The following values are all machine-learning estimates of the named functional's results, rather than calculations or measurements. Some random noise has been added.

The value we adopt for the ML-estimated HSE complex binding energy (neutral defects, isolated defects minus complex) of the hafnium-titanium pair (Hf(Ge)–Tiᵢ) in diamond-cubic germanium is 1.3 eV.
The table lists the ML-estimated r²SCAN bulk-to-interface segregation energy for the Mo interstitial located at the Si (110)/ZrSi boundary (remark: an idealized interface) as -2.46 eV.
If you need the relaxed work of separation (impurity left on the energetically preferred surface) for the interface between Mo (110) and rhombohedral perovskite-structured LaAlO₃ (10-14) containing S at a dose of 1.1e15 cm^-2 (remark: not checked against measurements), ML-estimated r²SCAN gives 0.01 J/m2.
Estimated segregation energy (energy change on moving the dopant from inside the semiconductor to its most stable interface site) for an extra Mo atom between lattice sites at the plane of contact between Sr₅Si₃ and SiGe (100) (remark: an idealized interface) (ML-estimated r²SCAN): about -1.2 eV.
The value we adopt for the ML-estimated r²SCAN energy of segregation (dopant at the optimal interface site minus dopant in the semiconductor) of Al at a site normally held by Si at the interface of Pb on Si (100) (remark: an idealized interface) is about -0.9 eV.
